Learned estimates of DFT results for materials that may not exist (not simulated directly):

ML-r²SCAN+rVV10 run on NdSb (100)/Ag2ZnSiS4 (010) (remark: this method failed a lab check) finished: work of separation W_sep = 0.61 J m-2
ML-r2SCAN run on MgSc4Fe3Co3Sn2 [P-3m1], (0001) surface finished: work function = 3.49 eV
ML-r2SCAN run on MgZrBi2Sb2WO14 [I4/mmm, #139], (110) facet finished: ionization potential = 7.01 eV
ML-r2SCAN run on (Ca,Dy)Ox-inserted amorphous SiO2/HfO2 (inserted cations: 50% Ca, 50% Dy) (remark: a learned potential made the glass; this method failed a lab check; the HfO2 is largely crystalline) finished: gate threshold voltage shift = -0.663 V
ML-r²SCAN+rVV10 run on ML α-In2Se3 (tetrahedral In down) supported on Ni (100) finished: ideal work of separation (unrelaxed) = 3.63 J m-2
ML-HSE06 run on NbScC2 [P4/mmm] finished: predicted bandgap = 0.00 eV
ML-r2SCAN run on Ra2BaIrO6 [P31c] finished: electronic dielectric permittivity εel (r2SCAN meta-GGA) = 5.30
ML-HSE06 run on amorphous Si-Y-O-N (cation ratio Si:Y = 94:6, N/(N+O) = 0.13) (remark: a learned potential made the glass) finished: predicted E_gap (incl. tail states) = 4.99 eV